Estimated by a model fitted to DFT

Q: What does ML-predicted HSE06 give for Be on Sn's site next to interstitial H in α-SnO (space group P4/nmm)?
A: The binding energy of the complex formed via Be_Sn(-2) + H_i(+1) → Be_Sn–H_i(-1) is 1.21 eV.

Task: estimate the ML-predicted HSE06 result for the Cl_N-Fe_Ga pair in wurtzite GaN.
Answer: binding energy evaluated at the conduction band's bottom 1.36 eV

Task: estimate the ML-estimated HSE06 result for a cobalt atom at an interstitial site paired with a chromium interstitial in rutile GeO2.
Answer: neutral binding energy 0.94 eV

Task: estimate the ML-estimated HSE06 result for C_Zn bound to a nearest-neighbour Zn vacancy [-2] in ZnSe (space group F-43m) (zinc-blende).
Answer: rate-limiting migration barrier 2.1 eV

Q: What does ML-estimated HSE06 give for the Zr_B-N_i pair in BN (space group F-43m)?
A: The binding energy, neutral complex from neutral partners is 3.9 eV.

Task: estimate the surrogate HSE06 result for a complex of Sc at a site normally held by Si and one Ba atom in place of a host Si atom at nearest-neighbour separation in α-quartz SiO2 (remark: shallow levels aren't counted).
Answer: transition level above valence band (+1/0) 1.25 eV

Task: estimate the estimated HSE06 result for a complex of a V_O vacancy and an extra, interstitial nickel atom in monoclinic HfO2 (remark: shallow levels aren't counted).
Answer: energy of the -1/-2 transition above the valence band top 5.21 eV

Task: estimate the surrogate HSE06 result for As on C's site next to interstitial Li in C (space group Fd-3m).
Answer: pair binding energy for a Fermi level at mid-gap -0.92 eV

Q: What does ML-estimated HSE06 give for the 1NN complex of the Sb-on-Al substitution with a single N interstitial in wurtzite AlN?
A: The complex binding energy for total charge +3 is -1.67 eV.

Task: estimate the surrogate r2SCAN result for diffusing Ta interstitials, q = +2 in 3C-SiC.
Answer: migration energy 1.9 eV

Task: estimate the estimated HSE06 result for Cd substituting for Ga next to the Zn monovacancy in InGaZnO4 (space group P2/m) (an ordered alloy).
Answer: binding energy (positive if they attract) (Cd_Ga(-1) + v_Zn(+1) → Cd_Ga–v_Zn(0)) 0.74 eV

Q: What does ML-HSE06 give for Ga on Sb's site next to Se on Sb's site in zinc-blende GaSb (space group F-43m)?
A: The complex binding energy for total charge 0 is 0.33 eV.

Q: What does surrogate HSE06 give for diffusing Cr interstitials in the +2 charge state in Cu2O (space group Pn-3m) (cuprite)?
A: The kinetic barrier to long-range diffusion is 0.72 eV.

Q: What does estimated HSE06 give for interstitial Cr next to N occupying one O site in Hf0.5Zr0.5O2 in hafnia's polar orthorhombic form, with Hf and Zr in alternate (001) planes (remark: shallow levels aren't counted)?
A: The transition level above valence band (+1/0) is 3.39 eV.

Q: What does ML-HSE06 give for Ta on Mo's site next to Zn on Mo's site in bulk 2H-MoS2?
A: The equilibrium binding energy at mid-gap is -0.4 eV.

Task: estimate the ML-estimated HSE06 result for one C atom in place of a host Ti atom adjacent to O on the Ti sublattice in anatase TiO2 (space group I41/amd).
Answer: complex binding energy for total charge 0 0.99 eV

Q: What does ML-r2SCAN give for Co_i, q = +2 in Al2O3 (space group C2/m) (θ-phase)?
A: The migration barrier is 0.5 eV.

Task: estimate the ML-HSE06 result for the Cd_Te-Sc_Cd pair in sphalerite-type CdTe.
Answer: binding energy (positive if they attract) (Cd_Te(0) + Sc_Cd(+1) → Cd_Te–Sc_Cd(+1)) 0.36 eV

Task: estimate the ML-predicted HSE06 result for P on N's site next to interstitial O in β-Si3N4.
Answer: complex binding energy, P_N(0) + O_i(-2) → P_N–O_i(-2) 0.68 eV

Q: What does estimated HSE06 give for the nearest-neighbour configuration of Cl at an interstitial site and the Pt_Si substitutional defect in c-Si?
A: The binding energy in the neutral charge state is 1.46 eV.

Q: What does estimated HSE06 give for Be substituting for Zn in the first coordination shell of Zn at an interstitial site in wurtzite ZnO (space group P63mc)?
A: The binding energy at E_F = the conduction band's bottom is 0.86 eV.

Q: What does ML-predicted HSE06 give for the nearest-neighbour configuration of La substituting for Zr and S on the O sublattice in baddeleyite (ZrO2)?
A: The reaction energy gain for La_Zr(-1) + S_O(-1) → La_Zr–S_O(-2) is 0.31 eV.

Task: estimate the surrogate HSE06 result for substitutional Zn on the In site immediately neighbouring the Ca_In substitutional defect in bixbyite In2O3.
Answer: binding energy of the neutral pair 1.09 eV

Task: estimate the surrogate HSE06 result for the In_Sn-Sc_Sn pair in cassiterite (SnO2) (remark: shallow levels aren't counted).
Answer: ε(+1/0) − E_V 0.41 eV